These calculated values have been blurred a little, so none is exact

crystal  symmetry  system  functional  remark  result
TaLiO$_3$  R3c, no. 161  P hopping between interstitial positions, rhombohedral, charge state +5  approximate HSE06 hybrid DFT  In r2SCAN a form with the displaced host atom further from the guest, or the host further rearranged, lies up to 1.1 eV below the lowest compact form; The lowest form's or the saddle's largest moves, in the smaller cell and then in HSE06, add up to over 0.8 Å, so HSE06's value is less sure  migration barrier (in all three dimensions) 2.31 eV
HfSiO$_4$  I4$_1$/amd, no. 141  Br hopping between interstitial positions, zircon-type, charge state -1  approximate r2SCAN meta-GGA  In r2SCAN a form with the displaced host atom further from the guest, or the host further rearranged, lies up to 1.1 eV below the lowest compact form  migration barrier (along [0 0 1]) 0.08 eV
Si$_3$N$_4$  P6$_3$/m, no. 176  Ag hopping between interstitial positions, β-phase, charge state +1  approximate HSE06 hybrid DFT  -  migration barrier (along [0 0 1]) 0.07 eV
TiO$_2$  P4$_2$/mnm, no. 136  migration of the Hf$_\text{Ti}$–v$_\text{Ti}$ pair, rutile, charge state -4  approximate r2SCAN meta-GGA  -  migration barrier (along [0 0 1]) 2.43 eV